compound	theory	valence offset (film less substrate) [eV]
cubic TlCl (100)/tetragonal CuAlSe2 (110) interface	ML-r2SCAN+rVV10 with HSE06 band edges	-0.2
monoclinic TiS3 (001)/monoclinic YNbO4 (010) interface	ML-r2SCAN+rVV10 with HSE06 band edges	2.4
rhombohedral B (01-12)/orthorhombic MoO3 (100) interface	ML-r2SCAN+rVV10 with HSE06 band edges	2.6
hexagonal MoTe2 (0001)/orthorhombic Bi2S3 (100) interface	ML-r2SCAN+rVV10 with HSE06 band edges	0.9